| Crystal | Space group | Method | Result |
|---|---|---|---|
| Pd1 Rh2 Sc4 | R-3m | ML-DFT (r2SCAN) | interband ε2 at 2 eV 15.4 |
| Ir1 Ti4 Zr3 | R-3m | ML-DFT (r2SCAN) | stiffness matrix element C11 185 GPa |
| ordered K0.125Rb0.875Sb3 | P3m1 | ML-DFT (r2SCAN) | longitudinal sound velocity 2.50 km s⁻¹ |
| Ga2 O5 Pd2 | Pna2_1 | ML-r²SCAN and HSE06 | maximum thickness-mode electromechanical coupling coefficient k_t² 0.44 % |
| Cl6 Pb1 Rb1 U1 | P-31c | ML-r²SCAN+U shifted to the HSE06 gap | n⊥c (λ = 589 nm) 1.78 |
| C15H19NO4Se | P2_1 | ML-r²SCAN+rVV10 | energy separation to the next conduction band 0.01 eV |
| La1 Rh2 Sn1 | R-3m | ML-DFT (r2SCAN) | modulus of hydrostatic compression 91 GPa |
| Pt2CuSi4 | R-3m | ML-DFT (r2SCAN) | solar absorptance of an opaque sample 37.8 % |